Surrogate-model predictions for real and hypothetical materials

[ML-r2SCAN+rVV10 with HSE06 band edges] Fm-3m TiN(100) on P2/c InTaO4(010) (remark: this method failed a lab check): n-type barrier height = 1.0 eV
[ML-r2SCAN+rVV10 with HSE06 band edges] Ni₃Sn₄(100) contact to K₂Te(111) (remark: this method failed a lab check): n-type barrier height = 0.7 eV
[ML-r2SCAN+rVV10 with HSE06 band edges] MoSi₂(001) contact to ZnO(11-20) (remark: this method failed a lab check): n-type barrier height = -0.1 eV
[ML-r2SCAN+rVV10 with HSE06 band edges] Pm-3m FeCo(110) on Pm-3m SrTiO3(100) (remark: this method failed a lab check): n-type barrier height = 0.4 eV
[ML-r2SCAN+rVV10 with HSE06 band edges] Pd(110) contact to Bi₂GeO₅(100) (remark: this method failed a lab check): n-type barrier height = 1.0 eV
[ML-r2SCAN+rVV10 with HSE06 band edges] Ti₂AlN(0001) contact to TbNiSb(110) (remark: this method failed a lab check; 4f levels left out): n-type barrier height = 0.1 eV
[ML-r2SCAN+rVV10 with HSE06 band edges] Fm-3m Au(100) on C2/m Lu2Si2O7(010) (remark: this method failed a lab check): n-type barrier height = 4.1 eV
[ML-r2SCAN+rVV10 with HSE06 band edges] Ir(111) contact to Gd₂Sn₂O₇(110) (remark: this method failed a lab check; 4f levels left out): n-type barrier height = 1.8 eV
[ML-r2SCAN+rVV10 with HSE06 band edges] TiTe₂(0001) contact to HfO₂(010) (Pbca) (remark: this method failed a lab check): n-type barrier height = 2.7 eV
[ML-r2SCAN+rVV10 with HSE06 band edges] Cmcm CaAg(010) on Fm-3m MgO(100), fit 2 (remark: this method failed a lab check): n-type barrier height = 2.0 eV
[ML-r2SCAN+rVV10 with HSE06 band edges] Ru(10-11) contact to CaMoO₄(001) (remark: this method failed a lab check): n-type barrier height = 0.7 eV
[ML-r2SCAN+rVV10 with HSE06 band edges] RuAl(111) contact to ZnTiO₃(0001) (remark: this method failed a lab check): n-type barrier height = 1.3 eV
[ML-r2SCAN+rVV10 with HSE06 band edges] Ru₂B₃(10-11) contact to Sb₂Se₃(100) (remark: this method failed a lab check): n-type barrier height = 0.7 eV
[ML-r2SCAN+rVV10 with HSE06 band edges] Pmmn Cu3Al(100) on R3c BiAlO3(11-20) (remark: this method failed a lab check): n-type barrier height = 0.8 eV
[ML-r2SCAN+rVV10 with HSE06 band edges] ZrTe(10-10) contact to Mg₂SiO₄(100) (remark: this method failed a lab check): n-type barrier height = 4.8 eV
[ML-r2SCAN+rVV10 with HSE06 band edges] I41md NbAs(101) on P-3m1 CaCd2As2(0001) (remark: this method failed a lab check): n-type barrier height = 0.4 eV